Surrogate-model predictions

Formula & Space group & System & Functional & Result \\
\hline
HfZrO4 & Pc & Cu_Hf substitutional defect next to Cu on the Hf sublattice, an ordered alloy & surrogate HSE06 & binding energy associated with Cu_Hf(-3) + Cu_Hf(-2) → Cu_Hf–Cu_Hf(-5) -0.25 eV \\
hexagonal GaN & - & complex of niobium in place of one gallium atom and tellurium substituting for nitrogen & ML-estimated HSE06 & binding energy of the +3 complex -0.81 eV \\